Estimates for ideal, clean interfaces

compound, theory, remark, work of separation [J/m2]
I4/mmm NbGa3(001) on Fd-3m ZrMo2(100), ML-predicted r²SCAN+rVV10, -, 4.43
tetragonal Ba2HfS4(001) deposited on pyrochlore Gd2Ti2O7(100), ML-predicted r²SCAN+rVV10, -, 0.8
cubic LaSb(100) deposited on cubic SiC2N4(100), ML-predicted r²SCAN+rVV10, this method failed a lab check: work of separation, 0.92
Fm-3m PbF2(111) on I41/amd Mg2NF(101), ML-predicted r²SCAN+rVV10, -, 0.97